# Estimates from a network trained on simulations (not simulated directly)

| Formula | Functional | Remark | Tensile modulus [GPa] |
|---|---|---|---|
| a-ZrO2–PbO (77 mol% ZrO2, 23 mol% PbO) | ML-r2SCAN+rVV10 | a learned potential made the glass | 96 |
| a-SiO2–SrO–BaO (78 mol% SiO2, 19 mol% SrO, 3 mol% BaO) | ML-r2SCAN+rVV10 | a learned potential made the glass | 61 |
| amorphous C48B30N22 at 3.084 g/cm³ | ML-r2SCAN+rVV10 | a learned potential made the glass | 577 |
| a-Si0.83La0.09B0.08O1.1N0.54 | ML-r2SCAN+rVV10 | a learned potential made the glass | 106 |
| a-(In2O3)0.331(Al2O3)0.322(SnO2)0.347 | ML-r2SCAN+rVV10 | a learned potential made the glass | 126 |
| amorphous Si38Hf37Ni19La6 oxide | ML-r2SCAN+rVV10 | a learned potential made the glass | 96 |
| a-(TiO2)0.574(WO3)0.246(HfO2)0.154(Sc2O3)0.026 | ML-r2SCAN+rVV10 | a learned potential made the glass | 91 |
| amorphous Mo57Ba7Si21B15 alloy (at.%) | ML-DFT (r2SCAN) | a learned potential made the glass; the modulus is about 15% above a fully relaxed glass's | 145 |
| a-Si0.94Mg0.06O1.53N0.27 | ML-r2SCAN+rVV10 | a learned potential made the glass | 92 |
| a-(SiO2)0.756(B2O3)0.111(BaO)0.133 | ML-r2SCAN+rVV10 | a learned potential made the glass | 49 |
| a-H53Si31C10N6 (mass density 2.452 g cm⁻³) | ML-r2SCAN+rVV10 | a learned potential made the glass | 140 |
| a-C92H8 (mass density 2.482 g cm⁻³) | ML-r2SCAN+rVV10 | a learned potential made the glass | 362 |
| amorphous Lu42Se47S11 | ML-r2SCAN+rVV10 | a learned potential made the glass | 57 |
| amorphous In53Te31Al16 oxide | ML-r2SCAN+rVV10 | a learned potential made the glass | 83 |
| amorphous S53Mg47 oxide | ML-r2SCAN+rVV10 | a learned potential made the glass | 60 |
| a-Ge26Si9B53N12 (at.%, mass density 2.797 g cm⁻³) | ML-r2SCAN+rVV10 | a learned potential made the glass | 230 |
| amorphous Al48Si46Nb6 oxide | ML-r2SCAN+rVV10 | a learned potential made the glass | 91 |
| amorphous Ga30Sn9Se37Te24 | ML-r2SCAN+rVV10 | a learned potential made the glass | 29 |
| amorphous Sn45In16Sb15P24 alloy (at.%) | ML-r2SCAN+rVV10 | a learned potential made the glass | 47 |
| a-(HfO2)0.844(La2O3)0.104(Al2O3)0.052 | ML-r2SCAN+rVV10 | a learned potential made the glass | 131 |
| a-(Na2O)0.319(MgO)0.582(Al2O3)0.099 | ML-r2SCAN+rVV10 | a learned potential made the glass | 73 |
| a-(SiO2)0.684(Al2O3)0.178(P2O5)0.138 | ML-r2SCAN+rVV10 | a learned potential made the glass | 68 |
| a-(TiO2)0.75(Al2O3)0.15(Y2O3)0.1 | ML-r2SCAN+rVV10 | a learned potential made the glass | 130 |
| a-(ZnO)0.725(SnO2)0.176(In2O3)0.071(Ga2O3)0.027 | ML-r2SCAN+rVV10 | a learned potential made the glass | 104 |
| a-(TiO2)0.817(B2O3)0.13(Y2O3)0.053 | ML-r2SCAN+rVV10 | a learned potential made the glass | 108 |
| a-In6Ge49Te28Se17 (at.%) | ML-r2SCAN+rVV10 | a learned potential made the glass | 35 |
| amorphous As27Si9Se35S29 | ML-r2SCAN+rVV10 | a learned potential made the glass | 13 |
| a-Si48As19Se33 (at.%) | ML-r2SCAN+rVV10 | a learned potential made the glass | 39 |
| a-Hf51B25N24 (at.%, mass density 2.576 g cm⁻³) | ML-r2SCAN+rVV10 | a learned potential made the glass | 233 |
| a-Ge13P71Te16 (at.%) | ML-r2SCAN+rVV10 | a learned potential made the glass | 32 |
| a-C80H11Si9 (mass density 2.803 g cm⁻³) | ML-r2SCAN+rVV10 | a learned potential made the glass | 417 |
| amorphous As57Zn34Al9 oxide | ML-r2SCAN+rVV10 | a learned potential made the glass | 64 |